Surrogate-model predictions

Formula  Symmetry  System  Theory  Result
low quartz (silica)  -  N-Ge pair (Nᵢ–Ge_Si)  estimated DFT-HSE06  binding energy (positive = bound) for (Ge_Si–Nᵢ)²⁺ formed from Ge_Si⁰ + Nᵢ²⁺ 0.15 eV
ferroelectric orthorhombic hafnium oxide  -  Cr-Sc pair (Crᵢ–Sc_Hf)  estimated DFT-HSE06  binding energy (positive = bound) for (Sc_Hf–Crᵢ)⁰ formed from Sc_Hf¹⁻ + Crᵢ¹⁺ 0.47 eV
ordered Hf₀.₅Zr₀.₅O₂  Pc, no. 7  Ta diffusing interstitially, ordered ferroelectric, 5+ charge state  ML-DFT-HSE06  migration barrier 2.49 eV
CdTe (cadmium telluride)  F4̄3m, no. 216  W diffusing interstitially, zinc-blende, 3+ charge state  surrogate DFT-r2SCAN  migration barrier 1.25 eV